Machine-learning estimates, not calculations

1. ZrNi3(10-11)/CeO2(111) interface: ML-predicted r²SCAN+rVV10 (remark: this method failed a lab check: work of separation) interface separation energy 2.63 J/m²
2. Cd(0001) on NbSi2(0001) (C40 structure): ML-predicted r²SCAN+rVV10 (remark: this method has passed no lab check, and failed one on pairs that react) work of interfacial separation per unit area 1.88 J/m²
3. Be(0001)–SrSnO3(001) interface: ML-predicted r²SCAN+rVV10 (remark: this method failed a lab check: a work of adhesion's change between two substrates) work of interfacial separation per unit area 2.29 J/m²
4. CuZn(110) on TeO2(101) (paratellurite structure): ML-predicted r²SCAN+rVV10 (remark: this method failed a lab check: a work of adhesion's change between two substrates) work of interfacial separation per unit area 0.72 J/m²
5. P4/mmm TiAl(001) on Fd-3m YNi2(100): ML-predicted r²SCAN+rVV10 interface separation energy 3.72 J/m²
6. Dy(10-10)/Ti3Al(10-10) interface: ML-predicted r²SCAN+rVV10 interface separation energy 2.86 J/m²
7. Hf5Si3(0001)/NiSi2(111) interface: ML-predicted r²SCAN+rVV10 interface separation energy 3.35 J/m²
8. RuB2(001)/Pt(100) interface: ML-predicted r²SCAN+rVV10 interface separation energy 4.73 J/m²
9. P-43m Cu3VS4(100) on Cmc21 K2Se3(010): ML-predicted r²SCAN+rVV10 interface separation energy 0.93 J/m²
10. HfS2(0001)/YCuO2(11-20) interface: ML-predicted r²SCAN+rVV10 interface separation energy 0.59 J/m²
11. TbHg(110)/Cu3Sn(100) interface: ML-predicted r²SCAN+rVV10 interface separation energy 2.17 J/m²
12. Fm-3m Fe3Si(111) on Pm-3m ScRh3(111): ML-predicted r²SCAN+rVV10 interface separation energy 4.08 J/m²